Estimated by a model fitted to DFT

formula & space group & system & theory & result \\
\hline
monoclinic HfO2 & P21/c & nearest-neighbour pair of substitutional Fe on the Hf site and the Fe interstitial & surrogate HSE06 & Fermi-level-dependent binding energy at mid-gap 1.15 eV \\
4H-SiC & - & O on Si's site next to Sn on Si's site & ML-predicted HSE06 & binding energy of the neutral pair 0.55 eV \\